Approximate values from a learned model for real and hypothetical materials (not simulated directly)

At the ML-r2SCAN level, intermetallic Pd2Bi in C2/m, no. 12 shows a bulk resistivity at room temperature of 24.0 μΩ cm.
At the ML-r²SCAN with hybrid band edges level, amorphous Al0.6Si0.4O1.7 on InGaAs2 (remark: a learned potential made the glass; this method failed a lab check) shows a ΔEc (Al0.6Si0.4O1.7 relative to InGaAs2) of 3.92 eV.
At the ML-r²SCAN+rVV10 level, non-crystalline 73GeO2-27SiO2 (mol%) (remark: a learned potential made the glass) shows a density ρ of 3.25 g/cc.
At the ML-r2SCAN level, the (20-1) surface of YScIr in Cm shows a vacuum work function of 3.01 eV.
According to ML-r2SCAN, the (110) surface plane of intermetallic Ba6Sr2Ag18Pd3 in Im-3, no. 204 has an E_surf of 0.66 J/m².
At the ML-r²SCAN+rVV10 level, a PrMg (100)/BaO (100) stack (remark: this method failed a lab check) shows an ideal work of separation of 1.15 J/m².
At the ML-r2SCAN level, Zr5Ni2In4 in Pbam shows a plasma frequency of 2.37 eV.
At the ML-r2SCAN level, the (100) surface plane of Sr2O(CN2) in Pnma, no. 62 shows an E_surf of 0.59 J/m².
According to ML-HSE06 + spin-orbit coupling, the Mg0.8125Cd0.1875S/Ge heterojunction, strained to InP (001) (remark: this method failed a lab check) has a conduction band step from Cd0.1875Mg0.8125S to Ge of -0.60 eV.
At the ML-r2SCAN level, a-Zr67Nb33 (remark: a learned potential made the glass) shows an energy of formation ΔEf of 0.16 eV/atom.
According to ML-r²SCAN with HSE06's shift, amorphous Te63Nb21Zr16 oxide (remark: a learned potential made the glass; this method failed a lab check) has a predicted Eg (Tauc) of 3.66 eV.
At the ML-r2SCAN level, La10Si6B3Rh4 in R3m shows an enthalpy of formation of -0.76 eV/atom.
At the ML-r²SCAN+rVV10 level, WSSe monolayer (S side down) supported on Ru (11-20) shows an unrelaxed work of separation W_sep of 1.80 J/m².
At the ML-r²SCAN with HSE06 band edges level, the La3In/AlGaN2 (0001) contact (remark: this method failed a lab check) shows a φBn of 0.89 eV.
According to ML-r²SCAN+rVV10, non-crystalline 47.6Al2O3-41.3SnO2-11.1Ga2O3 (mol%) (remark: a learned potential made the glass) has a density ρ of 4.62 g/cc.
At the ML-HSE06 level, GeVO4 in I41md shows an ε∞ of 5.50.
According to ML-r2SCAN, Mn6V6Ge9Mo in P6/mmm, no. 191 has a B0 of 124 GPa.
At the ML model of a learned potential level, amorphous Si7Ge4S89 shows a density ρ of 1.94 g/cc.
At the ML-r2SCAN level, intermetallic CaAgAu2Zn2 in P-3m1, no. 164 shows a plasma frequency of 6.45 eV.
According to ML-r2SCAN, a crystalline TiVN2 gate electrode on HfO2 (remark: a learned potential made the glass; this method failed a lab check) has a gate electrode EWF of 3.88 eV.
At the ML-r²SCAN+rVV10 level, rubidium samarium selenide (RbSmSe2) in R-3m, no. 166 shows an effective hole mass of 0.74 m_0.
According to ML-r²SCAN+U, hafnium tin oxide (Hf2SnO6) in C2/m, no. 12 has a B0 of 200 GPa.
According to ML-HSE06, a fluorine atom occupying an oxygen lattice site in sodium orthogermanate in P-1, no. 2 (remark: further charges may be stable) has a charge-state transition level (+/0) referenced to the VBM of 3.69 eV.
According to ML-r2SCAN, Ca8GaBiPt in R-3m has a plasma frequency of 1.81 eV.